Estimated by a model fitted to DFT

We ran surrogate r2SCAN+rVV10 on tetragonal CuAu (110) on a rhombohedral Ba2NF (01-12) substrate (remark: this method failed a lab check: work of separation) and found that its work of separation W_sep is 0.81 J m⁻². When cubic MgCu2 (110) on a cubic Co (111) substrate is calculated with surrogate r2SCAN+rVV10, the work of separation W_sep is 2.98 J m⁻². We ran surrogate r2SCAN+rVV10 on the C49-structured TiSi2 (111)/Re (0001) interface (remark: this method has passed no lab check, and failed one on pairs that react) and found that its work of separation W_sep is 3.97 J m⁻². We ran surrogate r2SCAN+rVV10 on cubic Rh (110) on a cubic NdZn (100) substrate and found that its work of separation W_sep is 4.45 J m⁻². We ran surrogate r2SCAN+rVV10 on monoclinic AlNbO4 (20-1) on a HfO2 (010) [Pbca] substrate and found that its work of separation W_sep is 1.23 J m⁻². When hexagonal GaN (0001)A on a monoclinic Ag2SiS3 (10-1) substrate is calculated with surrogate r2SCAN+rVV10, the work of separation W_sep is 0.93 J m⁻². When orthorhombic Cu2SnTe3 (121) on a hexagonal Pd2Si (11-21) substrate is calculated with surrogate r2SCAN+rVV10, the work of separation W_sep is 1.39 J m⁻². We ran surrogate r2SCAN+rVV10 on the Mo2N (101)/Ir (111) interface (remark: this method has passed no lab check, and failed one on pairs that react) and found that its work of separation W_sep is 4.09 J m⁻². When rhombohedral NdAlO3 (10-14) on a cubic CaF2 (110) substrate is calculated with surrogate r2SCAN+rVV10, the work of separation W_sep is 1.27 J m⁻². When tetragonal Ca4Sb2O (001) on a cubic BaSe (100) substrate is calculated with surrogate r2SCAN+rVV10, the work of separation W_sep is 0.99 J m⁻². We ran surrogate r2SCAN+rVV10 on cubic TiW (100) [bcc (100)] on a tetragonal YSi2 (001) substrate and found that its work of separation W_sep is 3.74 J m⁻². When P63/mmc Zn(0001) on P42/mnm CrO2(110) is calculated with surrogate r2SCAN+rVV10, the work of separation W_sep is 1.39 J m⁻². When hexagonal Re (0001) on a trigonal Te (10-10) substrate is calculated with surrogate r2SCAN+rVV10 (remark: this method failed a lab check: work of separation), the work of separation W_sep is 2.55 J m⁻². When rhombohedral CaPtF6 (01-12) on a rhombohedral Sr3V2O8 (0001) substrate is calculated with surrogate r2SCAN+rVV10, the work of separation W_sep is 0.5 J m⁻². When cubic NiSi2 (111) on a trigonal CaSb2O6 (11-20) substrate is calculated with surrogate r2SCAN+rVV10 (remark: this method failed a lab check: work of separation), the work of separation W_sep is 2.54 J m⁻². We ran surrogate r2SCAN+rVV10 on cubic Cu (110) on a rhombohedral RbTbSe2 (10-14) substrate (remark: this method failed a lab check: work of separation) and found that its work of separation W_sep is 0.97 J m⁻². We ran surrogate r2SCAN+rVV10 on the SrO (001)/Ta (110) interface (remark: this method failed a lab check: a work of adhesion's change between two substrates) and found that its work of separation W_sep is 1.29 J m⁻². When hexagonal Zr2InN (0001) on a tetragonal NbP (001) substrate is calculated with surrogate r2SCAN+rVV10, the work of separation W_sep is 4.11 J m⁻². We ran surrogate r2SCAN+rVV10 on R-3m Bi(01-12) on Fm-3m TbAs(100) and found that its work of separation W_sep is 0.65 J m⁻². We ran surrogate r2SCAN+rVV10 on Pm-3n V3Sn(100) on Fd-3m LaNi2(110) and found that its work of separation W_sep is 3.19 J m⁻². We ran surrogate r2SCAN+rVV10 on rhombohedral NiS (11-20) on a cubic BaMoO3 (110) substrate and found that its work of separation W_sep is 1.41 J m⁻². When cubic Ag (100) on a cubic YPd3 (111) substrate is calculated with surrogate r2SCAN+rVV10, the work of separation W_sep is 2.5 J m⁻². We ran surrogate r2SCAN+rVV10 on cubic Na2Se (110) on a rhombohedral CdCl2 (0001) substrate and found that its work of separation W_sep is 0.19 J m⁻². When orthorhombic PtGe2 (010) on a tetragonal CsAgO (110) substrate is calculated with surrogate r2SCAN+rVV10 (remark: this method failed a lab check: work of separation), the work of separation W_sep is 0.54 J m⁻². We ran surrogate r2SCAN+rVV10 on P6/mmm CoSn(0001) on Fm-3m La(110) and found that its work of separation W_sep is 3.21 J m⁻². When tetragonal BaS3 (100) on a cubic Rb2SnCl6 (110) substrate is calculated with surrogate r2SCAN+rVV10, the work of separation W_sep is 0.25 J m⁻². We ran surrogate r2SCAN+rVV10 on the anatase-structured TiO2 (101)/CuPd (110) interface (remark: this method failed a lab check: a work of adhesion's change between two substrates) and found that its work of separation W_sep is 0.95 J m⁻². When R-3m Sr3V2O8(0001) on F-43m GaP(110) is calculated with surrogate r2SCAN+rVV10, the work of separation W_sep is 0.43 J m⁻². We ran surrogate r2SCAN+rVV10 on cubic La2O3 (110) on a tetragonal AlInP2 (100) [zincblende (110)] substrate and found that its work of separation W_sep is 1.99 J m⁻². When the Sc2Si2O7 (110)/Cd (0001) interface is calculated with surrogate r2SCAN+rVV10 (remark: this method failed a lab check: a work of adhesion's change between two substrates), the work of separation W_sep is 0.45 J m⁻². We ran surrogate r2SCAN+rVV10 on Pbcn W2C(010) on P-421m BaTe3(100) (remark: this method failed a lab check: work of separation) and found that its work of separation W_sep is 2.46 J m⁻². We ran surrogate r2SCAN+rVV10 on orthorhombic ScGe (010) on a tetragonal Cu2S (100) substrate (remark: this method failed a lab check: work of separation) and found that its work of separation W_sep is 1.54 J m⁻².